Q: What does ML-r²SCAN+rVV10 give for orthorhombic OsCs₂I₂F₄ (space group Fmmm, No. 69)?
A: The effective mass of a hole (m*h) is 2.55 m0.

Q: What does ML-r²SCAN give for monoclinic silver cadmium tin oxide Ag₂CdSnO₄ (space group P2₁/c, No. 14)?
A: The effective mass of a hole (m*h) is 1.90 m0.

Q: What does ML-r²SCAN give for monoclinic magnesium zinc oxide MgZn₅O₆ (space group Cm, No. 8)?
A: The effective mass of a hole (m*h) is 2.01 m0.

Task: estimate the ML-r²SCAN result for orthorhombic BTaO₄ (space group Pna2₁, No. 33).
Answer: effective mass of a hole (m*h) 2.91 m0

Task: estimate the ML-r²SCAN+U result for monoclinic hafnium titanium oxide HfTi₂O₅ (space group C2/m, No. 12).
Answer: effective mass of a hole (m*h) 7.6 m0

Task: estimate the ML model of a calculation of effective masses (r²SCAN on HSE06's structure, without spin-orbit coupling) result for orthorhombic sodium cadmium tin oxide Na₂CdSnO₄ (space group Pmn2₁, No. 31).
Answer: direction-averaged hole mass 4.6 m0

Task: estimate the ML-r²SCAN+U+rVV10 result for Rb3PuThMnBr12 (space group P1).
Answer: effective mass of a hole (m*h) 22.6 m0

Task: estimate the ML-r²SCAN result for orthorhombic strontium cadmium oxide SrCd₃O₄ (space group Cmmm, No. 65).
Answer: effective mass of a hole (m*h) 0.98 m0

Task: estimate the ML-r²SCAN+U result for monoclinic manganese lanthanum oxide Mn₅LaO₈ (space group C2/m, No. 12).
Answer: effective mass of a hole (m*h) 2.26 m0

Q: What does ML-r²SCAN give for tetragonal rubidium thallium vanadium oxide RbTl₂VO₄ (space group I-42m, No. 121)?
A: The effective mass of a hole (m*h) is 1.19 m0.

Q: What does ML-r²SCAN give for rhombohedral CaSbO₃ (space group R3, No. 146)?
A: The effective mass of a hole (m*h) is 5.4 m0.

Q: What does ML-HSE06 with spin-orbit coupling where it matters, averaged at 300 K, over all directions give for tetragonal Cs-Rb-Ca-Bi compound CsRbCa₂Bi₂ (space group P4mm, No. 99)?
A: The average hole effective mass (HSE06) is 2.21 m0.